Approximate values from a learned model for real and hypothetical materials (not simulated directly)

Calculations on the neutral point defect Vac_Zn in cubic Pd6Zn2B [Fm-3m, #225] (in the zinc-rich limit) with ML-r2SCAN meta-GGA yield a defect formation enthalpy ΔHf of 2.45 eV.

With ML-r2SCAN meta-GGA, we obtain for the neutral point defect Vac_Sr in trigonal Sr2CdZnO2S2 [P3m1, #156] (in the strontium-rich limit) a defect formation enthalpy ΔHf of 8.50 eV.

With ML-r2SCAN meta-GGA, we obtain for the neutral point defect Vac_O in cubic NaBa2IrO6 [Fm-3m, #225] (in the oxygen-rich limit) a defect formation enthalpy ΔHf of 1.02 eV.

Calculations on the neutral point defect Vac_O in triclinic C17H11NO4 [P-1, #2] (in the oxygen-rich limit) with ML-r2SCAN meta-GGA yield a defect formation enthalpy ΔHf of 2.31 eV.

With ML-r2SCAN meta-GGA, we obtain for the neutral point defect Vac_Sn in orthorhombic La2Co2SnC [Immm, #71] (in the tin-rich limit) a defect formation enthalpy ΔHf of 2.63 eV.

With ML-r2SCAN meta-GGA, we obtain for a neutral O vacancy in Pb3LaAlIr3O14 [R-3m] (O-rich) a defect formation enthalpy ΔHf of 0.26 eV.

Calculations on the neutral point defect Vac_Rh in cubic CrRh3 [Pm-3m, #221] (in the rhodium-rich limit) with ML-r2SCAN meta-GGA yield a defect formation enthalpy ΔHf of 2.24 eV.

With ML-r2SCAN meta-GGA, we obtain for a neutral Co vacancy in CoHf6Te8 [R-3] (Co-rich) a defect formation enthalpy ΔHf of 0.15 eV.

With ML-r2SCAN+rVV10, we obtain for a neutral As vacancy in As4Se3S3 [Pmc21] (As-rich) a defect formation enthalpy ΔHf of 1.56 eV.

Calculations on the neutral point defect Vac_Ga in orthorhombic SrRhGa3 [Cmcm, #63] (in the gallium-rich limit) with ML-r2SCAN meta-GGA yield a defect formation enthalpy ΔHf of 1.71 eV.

With ML-r2SCAN meta-GGA, we obtain for the neutral point defect Vac_Mg in cubic CeMgZn2 [Fm-3m, #225] (in the magnesium-rich limit) a defect formation enthalpy ΔHf of 1.31 eV.

With ML-r2SCAN meta-GGA, we obtain for the neutral point defect Vac_N in triclinic Hf6Zr4Se5N10 [P1, #1] (in the nitrogen-rich limit) a defect formation enthalpy ΔHf of 3.62 eV.